According to ML-r²SCAN, Y3RhIr2In3 (I4/mmm) has a luminous transmittance of a 10 nm thick film of 29 %. According to ML-r²SCAN, MgGa2B3Pd9Pt3 (C222) has a luminous transmittance of a 10 nm thick film of 22 %. According to ML-r²SCAN, Ca5Mg4Ge10Pt6 (Amm2) has a luminous transmittance of a 10 nm thick film of 32 %. According to ML-r²SCAN, Ti8MnPd3 (P4/mmm) has a luminous transmittance of a 10 nm thick film of 17 %. According to ML-r²SCAN, Ga11GeMo12Pd3N6 (R3m) has a luminous transmittance of a 10 nm thick film of 18 %. At the ML-r²SCAN level, PdAs4 (C2/m) shows a luminous transmittance of a 10 nm thick film of 28 %. According to ML-r²SCAN, Mg5GaZn4 (P4/mmm) has a luminous transmittance of a 10 nm thick film of 27 %. According to ML-r²SCAN, Ba2Ni5Zn5 (Pmmm) has a luminous transmittance of a 10 nm thick film of 32 %. At the ML-r2SCAN+rVV10 level, GaSnTe (R-3m) shows a luminous transmittance of a 10 nm thick film of 40 %. At the ML-r²SCAN level, Bi2Ir2Te3 (R-3m) shows a luminous transmittance of a 10 nm thick film of 23 %. At the ML-r²SCAN level, Ba2ZnGa3 (Cm) shows a luminous transmittance of a 10 nm thick film of 18 %. According to ML-r²SCAN, SrMgRh2 (R3) has a luminous transmittance of a 10 nm thick film of 29 %. According to ML-r²SCAN, Hf3NbB4 (Pm) has a luminous transmittance of a 10 nm thick film of 27 %. According to ML-r²SCAN, Ti9Ga6Ag2Ir3Pd4Ru3 (C2/m) has a luminous transmittance of a 10 nm thick film of 17 %. At the ML-r²SCAN level, Ta2NbPt6 (P-4m2) shows a luminous transmittance of a 10 nm thick film of 18 %. According to ML-r²SCAN, PuTi2Ni4Ir2Rh2 (P4/mmm) has a luminous transmittance of a 10 nm thick film of 10 %. At the ML-r²SCAN level, La2Pt3AgSn4 (P-4m2) shows a luminous transmittance of a 10 nm thick film of 33 %. According to ML-r²SCAN, ZrMn4Zn2 (R-3m) has a luminous transmittance of a 10 nm thick film of 25 %. At the ML-r²SCAN level, Sc4Cr6GeSb11P (P2/m) shows a luminous transmittance of a 10 nm thick film of 22 %. According to ML-r²SCAN, Hf4CTe5 (C2/m) has a luminous transmittance of a 10 nm thick film of 37 %. At the ML-r²SCAN level, Th3CoGe3Rh4 (I4/m) shows a luminous transmittance of a 10 nm thick film of 23 %. At the ML-r²SCAN level, U3Ga3Si2 (Cmcm) shows a luminous transmittance of a 10 nm thick film of 23 %. At the ML-r²SCAN level, sodium superoxide (Immm) shows a luminous transmittance of a 10 nm thick film of 96 %. According to ML-r²SCAN, Au7SnBi2 (I4/mcm) has a luminous transmittance of a 10 nm thick film of 22 %.